Crystal	Space group	System	Functional	Remark	Result
rhombohedral MnNiTe3	R-3	(21-34) face	ML-r²SCAN	-	workfunction 5.01 eV
amorphous Si17Ga8Ge12Te63	-	-	ML-r2SCAN+rVV10	a learned potential made the glass	energy of formation ΔE_f -0.02 eV atom⁻¹